Ca2Te3O8 (P-1)
functional: ML-r2SCAN+U
width of the widest forbidden frequency range between phonon bands: 44 cm⁻¹

Zr2PtPd (Amm2)
functional: ML-r2SCAN
Re(ε) at 633 nm: -1.1